titanium (Ti) in P6₃/mmc, No. 194, dilute Sr dopant by ML-DFT (r2SCAN) => heat of solution from its element 3.34 eV
osmium (Os) in Im3̄m, No. 229, dilute Au dopant by ML-DFT (r2SCAN) => heat of solution from its element 1.98 eV
Al in Fm-3m, dilute Ba solute by ML-DFT (r2SCAN) => heat of solution from its element 3.25 eV
cobalt metal (Co) in P6₃/mmc, No. 194, dilute Ge dopant by ML-DFT (r2SCAN) => heat of solution from its element -0.29 eV